Compound & Space group & Functional & Interband imaginary permittivity ε″ at 1 eV \\
\hline
Sn$_2$SrPd$_5$ & Pbam, No. 55 & ML-r²SCAN & 33.6 \\